Machine-learning estimates, not calculations

ML-r2SCAN+rVV10 run on P63/mmc BaAgP(10-10) on Fm-3m CaS(100) finished: ideal work of separation = 0.5 J/m²
ML-r2SCAN+rVV10 run on Td-TaIrTe4(001)/TiSi2(010) [Cmcm] interface finished: ideal work of separation = 1.2 J/m²
ML-r2SCAN+rVV10 run on tetragonal Mo2B(101)/tetragonal MnPd(110) interface finished: ideal work of separation = 3.7 J/m²
ML-r2SCAN+rVV10 run on hexagonal WS2(0001)/cubic CsPbCl3(110) interface finished: ideal work of separation = 0.2 J/m²
ML-r2SCAN+rVV10 run on cubic YP(100)/pyrite-type PdSb2(100) interface finished: ideal work of separation = 0.8 J/m²
ML-r2SCAN+rVV10 run on P6322 Ni3N(11-21) on Im-3m Mo(100) finished: ideal work of separation = 4.6 J/m²
ML-r2SCAN+rVV10 run on hexagonal Co(0001)/cubic YB6(111) interface finished: ideal work of separation = 3 J/m²
ML-r2SCAN+rVV10 run on Fm-3m NbN(100) on I4/mcm Ni2B(211) finished: ideal work of separation = 3 J/m²
ML-r2SCAN+rVV10 run on tetragonal CuAlSe2(110)/cubic AlP(110) interface finished: ideal work of separation = 1.7 J/m²
ML-r2SCAN+rVV10 run on cubic Fe4N(111)/β-Lu2Si2O7(010) interface (remark: this method failed a lab check: work of separation) finished: ideal work of separation = 1.4 J/m²
ML-r2SCAN+rVV10 run on hexagonal TaB2(10-11)/hexagonal ScAl3C3(0001) interface (remark: this method failed a lab check: work of separation) finished: ideal work of separation = 1.6 J/m²
ML-r2SCAN+rVV10 run on hexagonal Ru(10-11)/cubic ScPd3(111) interface finished: ideal work of separation = 4.3 J/m²
ML-r2SCAN+rVV10 run on trigonal Sc2C(0001)/orthorhombic Cr3C2(001) interface finished: ideal work of separation = 3.5 J/m²
ML-r2SCAN+rVV10 run on tetragonal Zr3Te(110)/tetragonal TiAl(001) interface finished: ideal work of separation = 4 J/m²
ML-r2SCAN+rVV10 run on cubic ScB12(110)/orthorhombic Pd3B(001) interface finished: ideal work of separation = 3.4 J/m²
ML-r2SCAN+rVV10 run on orthorhombic Pb3O4(100)/zircon-type GdVO4(110) interface finished: ideal work of separation = 0.7 J/m²
ML-r2SCAN+rVV10 run on Pm-3m YbIn(110) on Pm-3m TbMg(111) finished: ideal work of separation = 2 J/m²
ML-r2SCAN+rVV10 run on CaCu5-type ThIr5(11-21)/hexagonal Mo2GaC(0001) interface finished: ideal work of separation = 5.4 J/m²
ML-r2SCAN+rVV10 run on hexagonal Nb3Se4(11-20)/β-W(100) interface finished: ideal work of separation = 2.6 J/m²
ML-r2SCAN+rVV10 run on bcc Ta(110)/orthorhombic Cu3Ge(100) interface finished: ideal work of separation = 3.7 J/m²
ML-r2SCAN+rVV10 run on cubic ScAl3(100)/cubic InAs(100) interface (remark: this method failed a lab check: work of separation) finished: ideal work of separation = 1.8 J/m²
ML-r2SCAN+rVV10 run on orthorhombic NdGaO3(001)/perovskite GdScO3(100) interface finished: ideal work of separation = 3.1 J/m²
ML-r2SCAN+rVV10 run on cubic NdSe(100)/cubic ZnAl2O4(100) interface (remark: this method failed a lab check: work of separation) finished: ideal work of separation = 2.5 J/m²
ML-r2SCAN+rVV10 run on cubic CsPbBr3(110)/monoclinic HfSe3(10-1) interface finished: ideal work of separation = 0.3 J/m²